Calculated results with some random noise added

crystal  case  theory  result
corundum (Al2O3)  C_Al substitution next to a missing aluminum atom  approximate HSE06  -1/-2 charge-state transition energy above the VBM 1.56 eV
β-Ga2O3  Li on Ga's site next to Zn on Ga's site  approximate HSE06  -1/-2 ionization level above the VBM 1.78 eV